Estimated by a model fitted to DFT

estimated HSE06 run on monoclinic ZrO2 (P21/c), 1NN complex of interstitial Na with C occupying one O site finished: defect-pair binding energy for C_O(+4) + Na_i(+1) → C_O–Na_i(+5) = -0.27 eV
ML-predicted HSE06 run on wurtzite BeO (P63mc), Cl_i-Cl_i complex finished: binding energy (attraction positive) for Cl_i(0) + Cl_i(+1) → Cl_i–Cl_i(+1) = 1.17 eV
ML-predicted HSE06 run on rutile SnO2 (P42/mnm), Ca_Sn-Cl_O complex finished: binding energy for E_F pinned at mid-gap = 1.44 eV
ML-predicted HSE06 run on α-quartz SiO2 (P3221), Ag on Si's site next to C on O's site finished: neutral-state association energy = 6.37 eV
ML-predicted HSE06 run on monoclinic HfO2, Co at an interstitial site paired with In substituting for Hf at nearest-neighbour distance finished: binding energy associated with In_Hf(-1) + Co_i(-1) → In_Hf–Co_i(-2) = 0.21 eV
ML-HSE06 run on β-Si3N4, In_Si-Nb_Si pair finished: neutral-state association energy = 3.43 eV
surrogate HSE06 run on wurtzite ZnO (P63mc), S_O substitutional defect and the Si-on-O substitution side by side finished: binding energy of the neutral pair = 0.32 eV
ML-estimated HSE06 run on rutile GeO2, substitutional Na on the Ge site directly beside one Mn atom in an interstitial position finished: complex binding energy for total charge +2 = 3.68 eV
ML-estimated HSE06 run on Hf0.5Zr0.5O2 in hafnia's polar orthorhombic form, with Hf and Zr in alternate (001) planes, complex of N on the O sublattice and Si on the Zr sublattice at nearest-neighbour separation finished: binding energy of the pair in charge state +2 = 1.7 eV
ML-estimated HSE06 run on zinc-blende GaAs, Na-on-Ga substitution in the first coordination shell of substitutional Mg on the Ga site finished: energy lowering upon pairing, Mg_Ga(-1) + Na_Ga(-2) → Mg_Ga–Na_Ga(-3) = -0.6 eV
surrogate HSE06 run on zircon-type ZrSiO4, substitutional Li on the Zr site directly beside Ti on the Si sublattice finished: association energy for Li_Zr(+2) + Ti_Si(0) → Li_Zr–Ti_Si(+2) = 0.49 eV
ML-predicted hybrid DFT (HSE06) run on cubic BAs (F-43m), interstitial O next to interstitial vanadium (V, which isn't a vacancy) finished: binding energy (positive if they attract) (between neutral defects) = 0.63 eV
surrogate HSE06 run on β-Ga2O3, Mg_Ga substitutional defect and substitutional Mo on the Ga site on neighbouring sites finished: binding energy (attraction positive) for Mg_Ga(-1) + Mo_Ga(+2) → Mg_Ga–Mo_Ga(+1) = 0.87 eV
ML-predicted HSE06 run on wurtzite AlN (P63mc), substitutional B on the Al site as a nearest neighbour of one Ga atom in place of a host N atom finished: binding energy of the complex formed via B_Al(0) + Ga_N(+2) → B_Al–Ga_N(+2) = 2.29 eV
ML-estimated HSE06 run on θ-Al2O3, Zn_Al-Cr_i complex finished: binding energy of the neutral pair = 4.88 eV
surrogate HSE06 run on fluorite CaF2, Cl_F-Li_Ca pair finished: fixed-charge binding energy (q = +3) = 1.68 eV
estimated HSE06 run on germanium, vacant Ge site paired with interstitial Cr finished: energy released by the reaction v_Ge(-1) + Cr_i(+1) → v_Ge–Cr_i(0) = 2.36 eV
surrogate HSE06 run on 4H-SiC, Se_C substitution paired with a vacant C site finished: binding energy of the complex formed via Se_C(+1) + v_C(0) → Se_C–v_C(+1) = 2.13 eV
estimated HSE06 run on wurtzite GaN, vacancy of Ga next to interstitial Li finished: association energy for v_Ga(-3) + Li_i(+1) → v_Ga–Li_i(-2) = 3.37 eV
ML-predicted HSE06 run on zinc-blende ZnSe, nearest-neighbour configuration of a single S atom replacing Se and substitutional O on the Se site finished: binding energy of the complex formed via O_Se(0) + S_Se(0) → O_Se–S_Se(0) = 0.09 eV
surrogate HSE06 run on zinc-blende InP, O on the P sublattice as a nearest neighbour of one Ge atom in place of a host In atom finished: binding energy, neutral complex from neutral partners = 0.91 eV
estimated HSE06 run on bixbyite In2O3 (Ia-3), nearest-neighbor pair of beryllium at an indium site and aluminum at an indium site finished: charge-conserving binding energy for Al_In(0) + Be_In(+1) → Al_In–Be_In(+1) = 0.29 eV
ML-estimated HSE06 run on h-BN, La on the B sublattice and a single Cl atom replacing N side by side finished: binding energy of the complex formed via Cl_N(0) + La_B(-1) → Cl_N–La_B(-1) = 2.19 eV
estimated HSE06 run on rock-salt MgO, complex of Cd in place of one Mg atom and interstitial Cr finished: pair binding energy (Cd_Mg(0) + Cr_i(+1) → Cd_Mg–Cr_i(+1)) = 0.25 eV